Machine-learning estimates, not calculations

With ML-estimated r2SCAN+rVV10, we obtain for Zn(0001) on ZnAl2O4(001) (spinel structure) (remark: this method failed a lab check: a work of adhesion's change between two substrates) an interface separation energy of 0.48 J m⁻².
With ML-estimated r2SCAN+rVV10, we obtain for the tetragonal Ta₃B₂ (100)/orthorhombic YSi (111) interface a work of separation per unit area of 3.22 J m⁻².
Calculations on the hexagonal GaN (112̄0)/scheelite-type CaZnF₄ (001) interface with ML-estimated r2SCAN+rVV10 yield a work of separation per unit area of 2.03 J m⁻².
With ML-estimated r2SCAN+rVV10, we obtain for the L12 ScRh₃ (110)/orthorhombic BaAu₂P₄ (001) interface (remark: this method failed a lab check: work of separation) a work of separation per unit area of 3.74 J m⁻².
Calculations on the tetragonal NbP (001)/monoclinic Zn₃Mo₂O₉ (001) interface with ML-estimated r2SCAN+rVV10 (remark: this method failed a lab check: work of separation) yield a work of separation per unit area of 2.53 J m⁻².
With ML-estimated r2SCAN+rVV10, we obtain for P213 PdGa(100) on Im-3m Na(100) a work of separation per unit area of 1.29 J m⁻².
Calculations on the cubic MgAg (111)/bcc Mo (111) interface with ML-estimated r2SCAN+rVV10 yield a work of separation per unit area of 3.69 J m⁻².
With ML-estimated r2SCAN+rVV10, we obtain for the hexagonal Zn (0001)/trigonal TiS₂ (0001) interface (remark: this method failed a lab check: work of separation) a work of separation per unit area of 0.82 J m⁻².
Calculations on the cubic TiPtSn (110)/orthorhombic LiB₃O₅ (100) interface with ML-estimated r2SCAN+rVV10 yield a work of separation per unit area of 1.04 J m⁻².
With ML-estimated r2SCAN+rVV10, we obtain for the cubic Cs₂GeF₆ (111)/rock-salt NaI (100) interface a work of separation per unit area of 0.19 J m⁻².
With ML-estimated r2SCAN+rVV10, we obtain for the rhombohedral RbLuSe₂ (101̄4)/hexagonal SrAgP (101̄0) interface a work of separation per unit area of 0.61 J m⁻².
With ML-estimated r2SCAN+rVV10, we obtain for P6/mmm YB2(11-20) on P63/mmc Co(10-10) a work of separation per unit area of 3.47 J m⁻².